# Learned estimates of DFT results for possibly hypothetical materials (not calculations)

With ML-DFT-r2SCAN, we obtain for the tetragonal MgAl3(101) surface in P4/mmm an electron work function of 3.94 eV.

With ML-r²SCAN+rVV10, we obtain for the body-centered cubic Ru(111) surface an electron work function of 5.08 eV.